# A fitted model's guesses for real and hypothetical materials

## praseodymium magnesium antimonide Pr2MgSb4 (P-4m2)
ML-r2SCANh results
formation enthalpy: -0.98 eV per atom

## niobium magnesium boride Nb4MgB (P4/mcc)
ML-r2SCAN results
formation enthalpy: -0.13 eV per atom

## Bi (0001)/antimonene monolayer
ML-r2SCAN+rVV10 with HSE06 band edges results
remark: this method failed a lab check
n-type SBH: 0.56 eV

## barium strontium arsenide Ba2Sr3As4 (P21/c), point defect S_As, under the most favorable growth conditions for the defect
ML-r2SCAN+rVV10 with HSE06 band edges results
remark: further charges may be stable
E_form (EF at midgap): 0.38 eV

## intermetallic Ti4Mo2Tc3 (Pca21)
ML-r2SCAN results
ωp: 4.61 eV

## CaIn2P2 (10-10) with a TmNiSb (110) overlayer
ML-r2SCAN+rVV10 results
remark: this method failed a lab check
W_sep: 1.20 J/m2

## intermetallic Sc5Ni4 (1 0 0) (Pnma)
ML-PBEsol results
electron work function: 3.18 eV

## Rh, isolated Ti solute atom
ML-r2SCAN results
solution energy relative to the elemental solute: -2.68 eV

## YCuW2O8 (P-1)
ML-r2SCANh results
remark: without LO-TO splitting
highest Γ-point phonon frequency: 941 cm^-1

## Ta2Co on c-BN(110)
ML-r2SCAN results
specific interfacial energy: 3.69 J/m2

## non-crystalline La0.47Al0.31Si0.22O1.61
ML-r2SCAN results
remark: a learned potential made the glass
predicted Eg including tail states: 4.32 eV

## Cd8Te7Se (F-43m), Se migration by the interstitial mechanism, path: the easiest
ML-HSE06 on a learned potential's paths results
diffusion barrier: 0.51 eV

## La2YLu3P2O6 (Pnma)
ML-r2SCAN results
bulk modulus B0: 115 GPa

## MnAsTe4 (P2/m)
ML-r2SCAN+rVV10 results
formation enthalpy: -0.16 eV per atom

## amorphous Si45Sc28Al27 oxide
ML-r2SCAN results
remark: a learned potential made the glass
predicted Eg including tail states: 4.28 eV

## CaGa2(SeO3)4 (P-1)
ML-r2SCAN results
r2SCAN-BTE orientationally averaged lattice thermal conductivity at 300 K in the isotopically pure limit: 2.74 W/(m·K)